Neural-network predictions for known or invented materials (not calculations)

Q: What does ML-r²SCAN+rVV10 with HSE06 band edges give for Ag (111) deposited on NaCl (001)?
A: The φBn is 2.92 eV.